Neural-network predictions for possibly hypothetical materials (not calculations):

[ML-r2SCAN + spin-orbit coupling] CsInSe2 [C2/c]: spin splitting ΔE_VB = 0.00 meV
[ML-r2SCAN + spin-orbit coupling] O7 Sb2 Zr1 [P-3]: spin splitting ΔE_VB = 0.00 meV
[ML-r2SCAN + spin-orbit coupling] Rb1 Sc1 Se2 [Cmmm]: spin splitting ΔE_VB = 0.00 meV
[ML-r2SCAN + spin-orbit coupling] Ga6 Hg4 Se11 Tl2 [Pmc21]: spin splitting ΔE_VB = 1.83 meV
[ML-r2SCAN + spin-orbit coupling] B15 K7 Lu2 O30 Ra1 [R32]: spin splitting ΔE_VB = 0.10 meV
[ML-r2SCAN + spin-orbit coupling] Ag2 C2 Cd1 O6 [C2/m]: spin splitting ΔE_VB = 0.00 meV
[ML-r2SCAN + spin-orbit coupling] Al2 Cd2 Ge1 O4 S8 Zn2 [P21]: spin splitting ΔE_VB = 0.03 meV
[ML-r2SCAN + spin-orbit coupling] K6WP4 [P63mc]: spin splitting ΔE_VB = 0.00 meV
[ML-r2SCAN + spin-orbit coupling] Bi1 Sb1 Te3 [P21/m]: spin splitting ΔE_VB = 0.00 meV
[ML-r2SCAN + spin-orbit coupling] C11H19N4O4P [P-1]: spin splitting ΔE_VB = 0.00 meV
[ML-r2SCAN + spin-orbit coupling] As3 Ir1 Se8 [P-1]: spin splitting ΔE_VB = 0.00 meV
[ML-r2SCAN + spin-orbit coupling] Ca1 Ni1 O8 Ti1 Zr1 [P2]: spin splitting ΔE_VB = 0.16 meV